Output of a DFT surrogate for known or invented materials (not first-principles results)

ML-r2SCAN+rVV10 run on C15H13IN2O [P21, #4] finished: hole effective mass = 8 m₀
ML-r2SCAN+rVV10 run on RbTaOCl4 [C2, #5] finished: hole effective mass = 3 m₀
ML-r2SCAN+rVV10 run on Cs2Rb2ZnP2 [R-3m, #166] finished: hole effective mass = 1.5 m₀
ML-r2SCAN+rVV10, averaged at 300 K run on Ga5As4P [I-4, #82] finished: ⟨m_h*⟩ = 0.4 m₀
ML-r2SCAN+rVV10 run on Cs4Re6S13 [C2/c, #15] finished: hole effective mass = 2.1 m₀
ML-r²SCAN run on SrCaLaBiO6 [P21, #4] finished: hole effective mass = 5 m₀
ML-r²SCAN run on Li2MnCoF14 [I4/mmm, #139] finished: hole effective mass = 8 m₀
ML-r²SCAN run on Tb2ZrSe5 [Pnma, #62] finished: hole effective mass = 0.5 m₀
ML-r2SCAN+rVV10 run on Rb3Ru2Br9 [P63/mmc, #194] finished: hole effective mass = 5 m₀
ML-r2SCAN+rVV10 run on Li7Ag2As3 [Cc, #9] finished: hole effective mass = 0.4 m₀
ML-r²SCAN run on Ca10VO4(AsO4)5F2 [Pm, #6] finished: hole effective mass = 18 m₀
ML-r²SCAN run on Ga3NiAu2O9 [Pm, #6] finished: hole effective mass = 2.9 m₀
ML-r2SCAN+rVV10 run on KBiGeS3 [P21/m] finished: hole effective mass = 1.4 m₀
ML-r2SCAN+rVV10, without spin-orbit coupling, averaged at 300 K, over all directions run on Ca2MnP2 [Ibam, #72] finished: ⟨m_h*⟩ = 1.5 m₀
ML-r²SCAN run on CaAgSb [P4/nmm, #129] finished: hole effective mass = 0.21 m₀
ML-r2SCAN+rVV10 run on Rb2TcCl6 [Fm-3m] finished: hole effective mass = 2.9 m₀
ML-r2SCAN+rVV10 run on Gd2H7C14Cl38 [P-1, #2] finished: hole effective mass = 13 m₀
ML-r²SCAN run on KNb2Tl2O10 [P-1, #2] finished: hole effective mass = 7 m₀
ML-r2SCAN+rVV10 run on LaTa3O9 [Cmcm, #63] finished: hole effective mass = 2.3 m₀
ML-r2SCAN+rVV10 run on GdAsS4 [P-1, #2] finished: hole effective mass = 1.8 m₀
ML-r2SCAN+rVV10 run on CsK2Bi [Fm-3m, #225] finished: hole effective mass = 1.2 m₀
ML-r2SCAN+rVV10, averaged at 300 K run on Sr7Cd7HgGe8Se29 [P-4m2, #115] finished: ⟨m_h*⟩ = 2.7 m₀
ML-r2SCAN+U+rVV10 run on K2NaBiCl6 [Fm-3m] finished: hole effective mass = 2.3 m₀
ML-r2SCAN+rVV10 run on tantalum oxide trifluoride [P42/mnm, #136] finished: hole effective mass = 2.0 m₀
an ML model of a calculation of effective masses (r2SCAN on HSE06+D3's structure, without spin-orbit coupling) run on Sb2Te5 [C2/c, #15] finished: ⟨m_h*⟩ = 0.3 m₀
ML-r2SCAN+rVV10 run on Tl2PbCl4 [Cmmm, #65] finished: hole effective mass = 0.6 m₀
ML-r²SCAN run on Ba3La2IrO9 [P-3m1, #164] finished: hole effective mass = 4 m₀
ML-r²SCAN run on AgAuCr2Se4 [P-6m2, #187] finished: hole effective mass = 1.0 m₀
ML-r²SCAN run on LaNbGa6N2O10 [P21/c, #14] finished: hole effective mass = 6 m₀
ML-r2SCAN+rVV10 run on In2MoO4(SeO3) [P21/c, #14] finished: hole effective mass = 6 m₀
ML-r²SCAN run on Ac2H4Te [R-3m] finished: hole effective mass = 0.8 m₀
ML-r2SCAN+U run on Ni2V3Mo(CaO4)6 [P1, #1] finished: hole effective mass = 14 m₀